Calculated results with some random noise added

Hf-site Lu (LuHf) in monoclinic HfO2 [P21/c, No. 14] was studied in approximate HSE06, where its transition level above valence band (+1/0) equals 0.08 eV.
The C-Y pair (CO–YAl) in alpha-Al2O3 [R-3c, No. 167] was studied in approximate HSE06, where its binding energy (positive if they attract) (C_O(-1) + Y_Al(0) → C_O–Y_Al(-1)) equals -0.25 eV.
The Si-Sn pair (SiGa–SnGa) in β-Ga2O3 was studied in approximate HSE06, where its binding energy (positive if they attract) (Si_Ga(+1) + Sn_Ga(+1) → Si_Ga–Sn_Ga(+2)) equals -0.16 eV.
Vacancy-mediated N diffusion on the O sublattice in α-quartz SiO2 (+1 charge state) was studied in approximate r2SCAN (remark: r2SCAN's barrier changed by -0.33 eV from the smaller supercell to the larger, so it may not be converged in the cell's size; In r2SCAN a form with the empty site further from the guest, or the host further rearranged, lies up to 1.1 eV below the lowest compact form; The r2SCAN search in 72 sites also met a path whose top is at only about 3.4 eV), where its migration barrier (in all three dimensions) equals 3.84 eV.
O on C's site next to a vacancy of Si in 4H-SiC [P63mc] was studied in approximate HSE06 (remark: v_Si can rearrange into a lower defect), where its binding energy (positive if they attract) (O_C(+2) + v_Si(-1) → O_C–v_Si(+1)) equals 3.39 eV.
The N-vacancy pair (NO–VLa) in rhombohedral perovskite AlLaO3 was studied in approximate HSE06, where its transition level above valence band (+3/+2) equals 0.65 eV.
The In-N pair (InSi–NSi) in Si was studied in approximate HSE06 (remark: at or just beyond a band edge in HSE06), where its transition level below conduction band (0/-1) equals 0.05 eV.
C on O's site next to a vacancy of O in monoclinic ZrO2 [P21/c] was studied in approximate HSE06 (remark: C_O–v_O(+8) is lower with its parts further apart; the host may rearrange around C_O–v_O(+8); C_O–v_O(+8) may not be converged; C_O(+6) may not be converged), where its binding energy (positive if they attract) (Fermi level at the host's own trapped hole's level) equals -2.04 eV.
Within approximate HSE06, the F-Mn pair (FN–MnGa) in GaN is found to have a binding energy (positive if they attract) (Fermi level at mid-gap) of 1.45 eV.